Estimates, from a fitted model

For each compound: ML-estimated fundamental gap [eV]; ML-estimated incompressibility [GPa]
Cd3AsS4Br 2.54 35.5
FeLi0.25Na0.75O2 2.18 111
Ir12TiO20 (I23) 1.54 252
Hg0.43Mg0.57Se 1.56 47.5
DyFe3O6 1.76 170
NaLa2NbO6 3.98 92
Li0.8Na0.2Cl 8.75 30.8
Ba3Co2O6 1.04 104
Ag6CsHf3InS11 1.85 45.2
EuH2NO5 3.43 50
Ag3Pb2S14Sn3Y3 1.50 54
GaHf2LiSe6 1.75 43.4
CoS4W 1.19 44.2
Tb1.85Gd0.15S3 (Pnma) 2.44 85
NaZn1.7Sn0.3O4 2.87 77
MoNa3O4 1.80 48.3